According to ML-r²SCAN, Ga<sub>3</sub>Ge<sub>2</sub>As<sub>2</sub> (space group Imm2, #44) has a free-carrier plasma frequency of 3.3 eV.